Machine-learning estimates for materials that may not exist (not calculations)

[ML-r2SCAN] a-SiO₂/(Yb,Tl)O_x/a-HfO₂ (Yb:Tl = 75:25 in the interlayer) (remark: a learned potential made the glass; this method failed a lab check; the HfO2 is largely crystalline): threshold shift = -0.493 V
[ML-r2SCAN] amorphous SiO2/HfO2 with an oxide layer of 50% Ca and 50% Mo (remark: a learned potential made the glass; this method failed a lab check; the HfO2 is largely crystalline): threshold shift = -0.518 V